Machine-learning estimates, not calculations

At the ML-estimated r2SCAN+rVV10 level, P6/mmm YGa2(11-20) on Fm-3m K2SnCl6(111) (remark: this method failed a lab check: work of separation) shows an ideal work of separation of 1.06 J m-2.

According to ML-estimated r2SCAN+rVV10, a film of cubic ScS(100) on HfO2(001) (Pbca) (remark: this method failed a lab check: work of separation) has an ideal work of separation of 1.67 J m-2.

At the ML-estimated r2SCAN+rVV10 level, P-4m2 InGaAs2(001) [zincblende (100)] on P2/c YTaO4(001) shows an ideal work of separation of 0.53 J m-2.

At the ML-estimated r2SCAN+rVV10 level, P63/mmc MnAs(10-11) on C2/c LuNbO4(010) (remark: this method failed a lab check: work of separation) shows an ideal work of separation of 0.69 J m-2.

According to ML-estimated r2SCAN+rVV10, a film of cubic RuSe2(100) on cubic BaSnO3(100) has an ideal work of separation of 0.79 J m-2.

At the ML-estimated r2SCAN+rVV10 level, a film of orthorhombic Ru2Si(100) on hexagonal Ta2AlC(0001) shows an ideal work of separation of 5.89 J m-2.

According to ML-estimated r2SCAN+rVV10, a film of trigonal Sc2C(01-11) on trigonal SrMg2N2(0001) (remark: this method failed a lab check: work of separation) has an ideal work of separation of 1.75 J m-2.

According to ML-estimated r2SCAN+rVV10, Rh(001) on top of aluminium diboride-structured MgB2(10−11) (remark: this method has passed no lab check, and failed one on pairs that react) has an ideal work of separation of 4.47 J m-2.

According to ML-estimated r2SCAN+rVV10, a film of tetragonal Hf3Ge(100) on cubic CoSi2(110) has an ideal work of separation of 4.27 J m-2.

According to ML-estimated r2SCAN+rVV10, a film of cubic Mo(110) on rhombohedral SrCN2(11-20) (remark: this method failed a lab check: work of separation) has an ideal work of separation of 1.12 J m-2.

According to ML-estimated r2SCAN+rVV10, a film of orthorhombic Cr3C(010) on W(110) (Im-3m) has an ideal work of separation of 6.23 J m-2.

At the ML-estimated r2SCAN+rVV10 level, a film of hexagonal LaCu2(10-11) on TaN(10-10) (P-6m2) shows an ideal work of separation of 2.23 J m-2.